Approximate values from a learned model for real and hypothetical materials.

According to ML-r2SCAN+U, Ba3CrTa2O9 in P-3m1 has a logarithmic derivative of the magnetic moment with respect to volume of 0.38.
At the ML-r2SCAN+U level, Mn2V3Bi(PO4)6 in P1 shows a logarithmic derivative of the magnetic moment with respect to volume of 0.12.
According to ML-r2SCAN meta-GGA, Gd3ONTe2 in Pnma has a logarithmic derivative of the magnetic moment with respect to volume of 0.00.
According to ML-r2SCAN meta-GGA, Ti4Rh3Ni4 in Immm has a logarithmic derivative of the magnetic moment with respect to volume of 4.04.
At the ML-r2SCAN meta-GGA level, Mn4GaAlN2 in P-6m2 shows a logarithmic derivative of the magnetic moment with respect to volume of 0.93.
At the ML-r2SCAN meta-GGA level, V4Co2Au in R-3m shows a logarithmic derivative of the magnetic moment with respect to volume of 4.60.
At the ML-r2SCAN+U level, Si3Mn3Nb2O16 in P1 shows a logarithmic derivative of the magnetic moment with respect to volume of 0.21.
According to ML-r2SCAN+U, Ni2Mn3Sc(PO4)6 in P1 has a logarithmic derivative of the magnetic moment with respect to volume of 0.18.